Properties predicted by machine learning for materials that may not exist (not simulated directly).

With ML-r2SCAN+rVV10 with HSE06 band edges, we obtain for a strontium dopant on a silver site in ordered AgGaTe0.5Se1.5 (space group C2) (remark: further charges may be stable) a transition level above valence band (+1/0) of 1.34 eV.

Calculations on a zirconium dopant on a thulium site in InTm2Na3Se6 (space group C2/m) with ML-HSE06 (remark: further charges may be stable; 4f levels left out) yield a transition level above valence band (+1/0) of 1.85 eV.

With ML-HSE06, we obtain for a fluorine dopant on an oxygen site in Ga2O3 (space group C2/m) (remark: further charges may be stable) a transition level above valence band (+1/0) of 4.23 eV.

Calculations on a magnesium-on-silver antisite defect in SnMgAg2S4 (space group I-4) with ML-r2SCAN+rVV10 with HSE06 band edges (remark: further charges may be stable) yield a transition level above valence band (+1/0) of 1.89 eV.

Calculations on O vacancy in Sr3(PO4)2 (space group C2/c) with ML-r2SCAN with HSE06 band edges (remark: further charges may be stable) yield a transition level above valence band (+1/0) of 2.82 eV.

Calculations on a lithium dopant on a magnesium site in Mg2Ge3O8 (space group C2/m) with ML-DD-RSH-CAM (remark: further charges may be stable) yield a transition level above valence band (+1/0) of 1.32 eV.

With ML-DD-RSH-CAM, we obtain for a zinc dopant on a vanadium site in V2Ba2O7 (space group C2/m) (remark: further charges may be stable) a transition level above valence band (+1/0) of 3.11 eV.

Calculations on a carbon dopant on a silicon site in beta-SiB3 with ML-r2SCAN with HSE06 band edges (remark: further charges may be stable) yield a transition level above valence band (+1/0) of 0.57 eV.

Calculations on Br on O's site in CuInW2O8 (space group C2/c) with ML-r2SCAN with HSE06 band edges (remark: further charges may be stable) yield a transition level above valence band (+1/0) of 1.05 eV.

Calculations on Rb vacancy in RbErP2O7 (space group P-1) with ML-HSE06 (remark: further charges may be stable; 4f levels left out) yield a transition level above valence band (+1/0) of 0.08 eV.

Calculations on an oxygen dopant on a nitrogen site in AuSiNS (space group P4mm) with ML-HSE06 (remark: further charges may be stable) yield a transition level above valence band (+1/0) of 1.42 eV.

With ML-r2SCAN with HSE06 band edges, we obtain for interstitial oxygen in Ba2SiO4 (space group P21/c) (remark: further charges may be stable) a transition level above valence band (+1/0) of 0.95 eV.